Surrogate-model predictions for known or invented materials.

## AgAu2 (Cmcm, #63)
ML-DFT-r2SCAN results
formation energy: -0.1 eV per atom

## C12H24MgO2 (P-1, #2)
ML-r²SCAN+rVV10 results
formation energy: -0.3 eV per atom

## Y8As3Te4 (C2/m, #12)
ML-r²SCAN+rVV10 results
formation energy: -1.6 eV per atom

## (NNa4)2C6S8N6 (C2/m, #12)
ML-r²SCAN+rVV10 results
formation energy: -0.4 eV per atom

## YAg6Al6 (Immm, #71)
ML-DFT-r2SCAN results
formation energy: -0.2 eV per atom

## AuGeIrS6 (C2/c, #15)
ML-DFT-r2SCAN results
formation energy: -0.3 eV per atom

## La2CrPd3P4 (P-4m2, #115)
ML-DFT-r2SCAN results
formation energy: -1.0 eV per atom

## Al6Zn5Au (R3m, #160)
ML-DFT-r2SCAN results
formation energy: 0.0 eV per atom

## YLuFe30Bi8 (Imm2, #44)
ML-DFT-r2SCAN results
formation energy: 0.1 eV per atom

## La2ZnPd4Sn3 (P-4m2, #115)
ML-DFT-r2SCAN results
formation energy: -0.8 eV per atom

## K3Ti2Br9 (P21, #4)
ML-r²SCAN+U+rVV10 results
formation energy: -1.7 eV per atom

## MgCrBO4 (Pnma, #62)
ML-r²SCAN+U results
formation energy: -2.8 eV per atom

## Hf15Ti5Hg14N12 (P-6m2, #187)
ML-DFT-r2SCAN results
formation energy: -1.1 eV per atom

## Sr2ZrO4 (Pbca)
ML-DFT-r2SCAN results
formation energy: -3.4 eV per atom

## Ba3SrMo2O9 (R3c, #161)
ML-r²SCAN+U results
formation energy: -2.8 eV per atom

## TiPd3In2 (Cmmm, #65)
ML-DFT-r2SCAN results
formation energy: -0.6 eV per atom

## PtAlP (C2, #5)
ML-DFT-r2SCAN results
formation energy: -0.7 eV per atom

## Mg2PbN (P-3m1, #164)
ML-DFT-r2SCAN results
formation energy: -0.5 eV per atom

## LiOsAlH6 (R3, #146)
ML-DFT-HSE06 results
formation energy: -0.3 eV per atom

## Zr2Be2CoSb2As (I4mm)
ML-r²SCAN+rVV10 results
formation energy: -0.5 eV per atom

## Rb3Y2ScO6 (C2/m, #12)
ML-DFT-r2SCAN results
formation energy: -2.9 eV per atom

## CaPb2SnC2As2 (Pmmm, #47)
ML-r²SCAN+rVV10 results
formation energy: -0.2 eV per atom

## Na6Sr2SiSe8S2 (C2, #5)
ML-r²SCAN+rVV10 results
formation energy: -1.3 eV per atom

## TlYW2O8 (I-4, #82)
ML-DFT-r2SCAN results
formation energy: -2.5 eV per atom